triclinic BaSnPtWO8 in P-1 by ML-HSE06 => high-frequency dielectric constant 4.21
rhombohedral CsNdSe2 in R-3m by ML-HSE06 => high-frequency dielectric constant 4.97
orthorhombic potassium selenate in Pnma by ML-HSE06 => high-frequency dielectric constant 2.33
rhombohedral trisodium phosphate in R3c by ML-r²SCAN => clamped-ion permittivity ε_∞ computed with the r2SCAN functional 2.24
monoclinic AgInAl4Se8 in C2 by ML-HSE06 => high-frequency dielectric constant 5.78
trigonal Sr3MnSi2O8 in P-3m1 by ML-HSE06 => high-frequency dielectric constant 3.11
trigonal Ca2In2S5 in P-3m1 by ML-r²SCAN => clamped-ion permittivity ε_∞ computed with the r2SCAN functional 5.12
orthorhombic magnesium chloride in Pnma by ML-HSE06 => high-frequency dielectric constant 2.79
cubic lead selenite in Fm-3m by ML-r²SCAN => high-frequency dielectric constant 4.50
Na3Mg2TeH6 in Cm by ML-r²SCAN => high-frequency dielectric constant 3.67
orthorhombic Cs11Sr3Bi4Pt3Au in Pca2_1 by ML-HSE06 => high-frequency dielectric constant 6.52
orthorhombic BaCdGeS4 in Fdd2 by ML-r²SCAN => clamped-ion permittivity ε_∞ computed with the r2SCAN functional 4.80
tetragonal AcSbO4 in I4_1/a by ML-r²SCAN => high-frequency dielectric constant 3.73
rhombohedral SrCrGe2O6 in R3 by ML-r2SCAN+U and HSE06 => high-frequency dielectric constant 3.72
hexagonal Cs3BiF8 in P6_3mc by ML-HSE06 => high-frequency dielectric constant 2.21
rhombohedral NaSb3S8 in R3m by ML-HSE06 => high-frequency dielectric constant 6.76
Rb4RhO4 in I41/a by ML-r2SCANh => high-frequency dielectric constant 3.37
monoclinic Cs2Se2O7 in P2_1 by ML-r2SCAN+U and HSE06 => high-frequency dielectric constant 2.40
monoclinic Bi4NbO7Cl3 in Cm by ML-HSE06 => high-frequency dielectric constant 5.28
monoclinic PrHo3O6 in P2_1/m by ML-r²SCAN => high-frequency dielectric constant 4.13
Pb2BeSi2O7 in C2/c by ML-r²SCAN => clamped-ion permittivity ε_∞ computed with the r2SCAN functional 3.80
orthorhombic BaSrMg2Se4 in Cmcm by ML-HSE06 => high-frequency dielectric constant 5.18
Ba8Hf3Ta4O24 in Cmmm by ML-HSE06 => high-frequency dielectric constant 4.21
tetragonal Li2Ga2SeS6 in P4_2/mnm by ML-HSE06 => high-frequency dielectric constant 5.89
rhombohedral Ta5Nb5Tc6Se23O23 in R3 by ML-HSE06, on the structure from r2SCAN => high-frequency dielectric constant 6.58
monoclinic MgZn5Be4S10 in Cm by ML-r²SCAN => high-frequency dielectric constant 5.04
Fe2Co7Ni7O16 in P-1 by ML-HSE06 => high-frequency dielectric constant 5.39
orthorhombic Sn(BF4)I in Pmn2_1 by ML-r²SCAN => clamped-ion permittivity ε_∞ computed with the r2SCAN functional 3.34
Ca2Mg4Hg3O12 in Pbcm by ML-r²SCAN => clamped-ion permittivity ε_∞ computed with the r2SCAN functional 4.72
MgCd4Ge2Te4Se3 in P3m1 by ML-r²SCAN => clamped-ion permittivity ε_∞ computed with the r2SCAN functional 10.8
monoclinic SnSi2O5 in P2_1/c by ML-r²SCAN => clamped-ion permittivity ε_∞ computed with the r2SCAN functional 3.21
ScAlCd3Co3S9 in Cc by ML-HSE06 => high-frequency dielectric constant 5.43